Rough figures, taken from calculations and perturbed at random

We ran approximate HSE on the Mg_Al-V_Al associate in alpha-Al2O3 (remark: Mg_Al–v_Al(0) can rearrange into a lower defect; Mg_Al–v_Al can rearrange into a lower defect; the host may rearrange around v_Al(+1); v_Al can rearrange into a lower defect) and found that its binding energy (positive if they attract) (Mg_Al(-1) + v_Al(+1) → Mg_Al–v_Al(0)) is 0.7 eV.
When the Mg_Hf-Y_Zr associate in HfZrO4 in Pc, No. 7 (ordered alloy structure) is calculated with approximate HSE (remark: the host may rearrange around Mg_Hf(0)), the binding energy (positive if they attract) (Mg_Hf(0) + Y_Zr(-1) → Mg_Hf–Y_Zr(-1)) is 0.45 eV.
We ran approximate HSE on the In_Ga-In_Ga associate in beta-Ga2O3 and found that its binding energy (positive if they attract) (Fermi level at the host's own trapped hole's level) is 0.33 eV.
When Al on Ga's site next to Si on Ga's site in wurtzite GaN in P63mc is calculated with approximate HSE, the binding energy (positive if they attract) (between neutral defects) is 0.27 eV.